Surrogate-model predictions for possibly hypothetical materials (not simulated directly)

[ML-HSE06 + spin-orbit coupling] ZnTe/In0.4375Al0.5625As0.375Sb0.625 on a (001) InP substrate (remark: this method failed a lab check): barrier height for electrons going from the first layer to the second layer = -0.5 eV
[ML-HSE06 + spin-orbit coupling] GaAs0.375Sb0.625/GaAs0.8125P0.1875 on InP(001) (remark: this method failed a lab check): barrier height for electrons going from the first layer to the second layer = -0.2 eV
[ML-HSE06 + spin-orbit coupling] In0.125Al0.8125Ga0.0625As0.6875P0.3125/Al0.5Ga0.5As0.6875Sb0.3125 on GaAs(001) (remark: this method failed a lab check): barrier height for electrons going from the first layer to the second layer = 0.2 eV
[ML-HSE06 + spin-orbit coupling] GaAs/Zn0.875Mg0.125Se on a (001) GaAs substrate (remark: this method failed a lab check): barrier height for electrons going from the first layer to the second layer = 0.1 eV
[ML-HSE06 + spin-orbit coupling] In0.5Ga0.5P/Cd0.25Mg0.75S on a (001) AlAs0.6875P0.3125 substrate (remark: this method failed a lab check): barrier height for electrons going from the first layer to the second layer = 0.0 eV
[ML-HSE06 + spin-orbit coupling] In0.3125Al0.6875As0.5625Sb0.4375/In0.75Al0.25As on In0.75Al0.25As(001) (remark: this method failed a lab check): barrier height for electrons going from the first layer to the second layer = -0.8 eV
[ML-HSE06 + spin-orbit coupling] Zn0.25Mg0.75S/AlAs on a (001) GaAs substrate (remark: this method failed a lab check): barrier height for electrons going from the first layer to the second layer = -0.1 eV
[ML-HSE06 + spin-orbit coupling] Ge0.9375Sn0.0625/Si0.71875Ge0.28125 on Si0.75Ge0.25(110) (remark: this method failed a lab check): barrier height for electrons going from the first layer to the second layer = 0.0 eV
[ML-HSE06 + spin-orbit coupling] Zn0.4375Cd0.5625Se/GaAs on a (001) InP substrate (remark: this method failed a lab check): barrier height for electrons going from the first layer to the second layer = 0.0 eV
[ML-HSE06 + spin-orbit coupling] GaAs/Zn0.6875Cd0.3125S0.8125Se0.1875 on a (001) InP substrate (remark: this method failed a lab check): barrier height for electrons going from the first layer to the second layer = 0.2 eV
[ML-HSE06 + spin-orbit coupling] Al0.875Ga0.125N/In0.0625Al0.9375N on a (10−10) GaN substrate (remark: this method failed a lab check): barrier height for electrons going from the first layer to the second layer = -0.1 eV
[ML-HSE06 + spin-orbit coupling] AlAs0.5Sb0.5/In0.75Al0.125Ga0.125As on a (001) GaSb substrate (remark: this method failed a lab check): barrier height for electrons going from the first layer to the second layer = -0.9 eV
[ML-HSE06 + spin-orbit coupling] In0.0625Al0.6875Ga0.25Sb/InSb on InP(001) (remark: this method failed a lab check): barrier height for electrons going from the first layer to the second layer = -0.5 eV
[ML-HSE06 + spin-orbit coupling] GaAs0.875P0.125/In0.3125Al0.5625Ga0.125P on a (110) Ge substrate (remark: this method failed a lab check): barrier height for electrons going from the first layer to the second layer = 0.1 eV
[ML-HSE06 + spin-orbit coupling] In0.25Al0.75N/In0.0625Al0.9375N on ZnO(0001) (remark: this method failed a lab check): barrier height for electrons going from the first layer to the second layer = 0.9 eV
[ML-HSE06 + spin-orbit coupling] In0.5625Ga0.4375As0.3125P0.6875/In0.1875Ga0.8125As0.4375P0.5625 on a (001) GaAs substrate (remark: this method failed a lab check): barrier height for electrons going from the first layer to the second layer = 0.2 eV
[ML-HSE06 + spin-orbit coupling] InAs0.125P0.875/In0.375Ga0.625As0.75Sb0.25 on a (001) InP substrate (remark: this method failed a lab check): barrier height for electrons going from the first layer to the second layer = -0.1 eV
[ML-HSE06 + spin-orbit coupling] Cd0.8125Mg0.1875S0.9375Te0.0625/InSb on a (001) InP substrate (remark: this method failed a lab check): barrier height for electrons going from the first layer to the second layer = 0.1 eV
[ML-HSE06 + spin-orbit coupling] In0.125Ga0.875As/Al0.625Ga0.375As0.625Sb0.375 on a (001) InAs substrate (remark: this method failed a lab check): barrier height for electrons going from the first layer to the second layer = 0.9 eV
[ML-HSE06 + spin-orbit coupling] MgSe/In0.5Al0.5As0.875P0.125 on a (001) InP substrate (remark: this method failed a lab check): barrier height for electrons going from the first layer to the second layer = -0.4 eV
[ML-HSE06 + spin-orbit coupling] Si0.75Ge0.25/Si0.6875Ge0.3125 on a (001) Si0.375Ge0.625 substrate (remark: this method failed a lab check): barrier height for electrons going from the first layer to the second layer = 0.1 eV
[ML-HSE06 + spin-orbit coupling] ZnS0.25Se0.25Te0.5/GaAs0.5625Sb0.4375 on a (001) InP substrate (remark: this method failed a lab check): barrier height for electrons going from the first layer to the second layer = -0.4 eV
[ML-HSE06 + spin-orbit coupling] Zn0.1875Mg0.8125Se/In0.6875Al0.3125As on a (110) In0.875Ga0.125P substrate (remark: this method failed a lab check): barrier height for electrons going from the first layer to the second layer = -0.5 eV
[ML-HSE06 + spin-orbit coupling] In0.1875Al0.6875Ga0.125As/Si0.6875Ge0.1875Sn0.125 on a (110) Ge substrate (remark: this method failed a lab check): barrier height for electrons going from the first layer to the second layer = -0.3 eV